{"formula": "CuZn(110)/corundum-structured In₂O₃(112̄0) interface", "xc": "ML-r2SCAN+rVV10", "remark": "this method failed a lab check", "work of separation W_sep [J/m^2]": 1.46}
{"formula": "Al(111)/BaSO₄(001) interface", "xc": "ML-r2SCAN+rVV10", "remark": "this method failed a lab check", "work of separation W_sep [J/m^2]": 0.37}
{"formula": "In(101)/YF₃(111) interface", "xc": "ML-r2SCAN+rVV10", "remark": "this method failed a lab check", "work of separation W_sep [J/m^2]": 0.36}
{"formula": "Na(110)/ZnO(112̄0) interface", "xc": "ML-r2SCAN+rVV10", "remark": "this method failed a lab check", "work of separation W_sep [J/m^2]": 1.00}
{"formula": "Pt(111)/MoN(0001) interface", "xc": "ML-r2SCAN+rVV10", "remark": "this method failed a lab check", "work of separation W_sep [J/m^2]": 2.98}
{"formula": "Ag(111) on TaC(001) (rock salt structure)", "xc": "ML-r2SCAN+rVV10", "remark": "this method failed a lab check", "work of separation W_sep [J/m^2]": 1.69}
{"formula": "Mo(110)/Si-ended Mo₅Si₃(110) interface", "xc": "ML-r2SCAN+rVV10", "remark": "this method failed a lab check", "work of separation W_sep [J/m^2]": 4.37}
{"formula": "Sb(0001) on B-ended Mo2B(001) (CuAl2 structure)", "xc": "ML-r2SCAN+rVV10", "remark": "this method failed a lab check", "work of separation W_sep [J/m^2]": 1.21}
{"formula": "Ni(111)/MgO(001) interface", "xc": "ML-r2SCAN+rVV10", "remark": "this method failed a lab check", "work of separation W_sep [J/m^2]": 0.98}
{"formula": "Tl(0001)/NaTaO₃(120) interface", "xc": "ML-r2SCAN+rVV10", "remark": "this method failed a lab check", "work of separation W_sep [J/m^2]": 0.31}
{"formula": "Hf(0001) on NiSi(111) (MnP structure)", "xc": "ML-r2SCAN+rVV10", "remark": "this method failed a lab check", "work of separation W_sep [J/m^2]": 4.25}
{"formula": "Sn(100)/Y₂SiO₅(1̄11) interface", "xc": "ML-r2SCAN+rVV10", "remark": "this method failed a lab check", "work of separation W_sep [J/m^2]": 0.66}
{"formula": "Bi(0001)/PbWO₄(001) interface", "xc": "ML-r2SCAN+rVV10", "remark": "this method failed a lab check", "work of separation W_sep [J/m^2]": 0.31}
{"formula": "Rh(111)/Ta₃N₅(011) interface", "xc": "ML-r2SCAN+rVV10", "remark": "this method failed a lab check", "work of separation W_sep [J/m^2]": 2.15}
{"formula": "Al(111)/PdSi(111) interface", "xc": "ML-r2SCAN+rVV10", "remark": "this method failed a lab check", "work of separation W_sep [J/m^2]": 2.19}
{"formula": "AgMg(110) on Ca-ended CaTiO3(010) (orthorhombic perovskite structure)", "xc": "ML-r2SCAN+rVV10", "remark": "this method failed a lab check", "work of separation W_sep [J/m^2]": 0.92}